1. Sr16Al24CO48Se3 (F-43m, #216): ML-HSE06 predicted bandgap 2.22 eV
2. U2H2Br3Cl (P3m1, #156): ML-HSE06 predicted bandgap 2.30 eV